Estimated by a model fitted to DFT

We ran estimated r²SCAN+rVV10 on Cmcm YGe3(010) on P42/mnm MgH2(110) (remark: this method failed a lab check: work of separation) and found that its work of separation W_sep is 1.2 J m⁻². When BaS₃(001) (P4̄2₁m)/K₂PdCl₄(001) (P4/mmm) is calculated with estimated r²SCAN+rVV10, the work of separation W_sep is 0.2 J m⁻². We ran estimated r²SCAN+rVV10 on MnPd(001) (P4/mmm)/KTaO₃(100) (Pm3̄m) (remark: this method failed a lab check: work of separation) and found that its work of separation W_sep is 0.7 J m⁻². When LiC(101) (Immm)/Na₂S(111) (Fm3̄m) is calculated with estimated r²SCAN+rVV10, the work of separation W_sep is 0.4 J m⁻². We ran estimated r²SCAN+rVV10 on P-3m1 La2O3(0001) on I4/m Ga2Te5(100) and found that its work of separation W_sep is 0.4 J m⁻². When Sr₂TiO₄(001) (I4/mmm)/BaTe₃(001) (P4̄2₁m) is calculated with estimated r²SCAN+rVV10, the work of separation W_sep is 0.4 J m⁻². When WN(0001) (P6̄m2)/MgI₂(0001) (P3̄m1) is calculated with estimated r²SCAN+rVV10 (remark: this method failed a lab check: work of separation), the work of separation W_sep is 0.5 J m⁻². We ran estimated r²SCAN+rVV10 on Ag₂SeO₄(001) (Fddd)/SrCO₃(001) (Pnma) and found that its work of separation W_sep is 0.7 J m⁻².